Estimates for ideal, clean interfaces

estimated r2SCAN+rVV10 gives the BaSrTi<sub>2</sub>O<sub>6</sub>(100) [perovskite (110)]/NaInS<sub>2</sub>(10-14) interface a work of separation of 0.6 J/m².